Estimated by a model fitted to DFT

compound	symmetry	case	theory	remark	result
InGaZnO4	P2/m	complex of interstitial Mn and Be substituting for Ga at nearest-neighbour separation, an ordered alloy	estimated HSE06	shallow levels aren't counted	+1/0 charge-state transition energy above the VBM 2.74 eV
β-Si3N4	-	complex of a Ge_Si substitution and Re replacing a Si atom	ML-predicted HSE06	shallow levels aren't counted	energy of the 0/-1 transition above the valence band top 4.12 eV
α-Al2O3	R-3c	1NN complex of Zr occupying one Al site with an interstitial Fe atom	ML-HSE06	shallow levels aren't counted	+2/+1 charge-state transition energy above the VBM 4.04 eV
diamond cubic Si	Fd-3m	1NN complex of a single Pd atom replacing Si with the As_Si substitutional defect	estimated HSE06	-	stabilization energy of the pair in As_Si(+1) + Pd_Si(0) → As_Si–Pd_Si(+1) 0.46 eV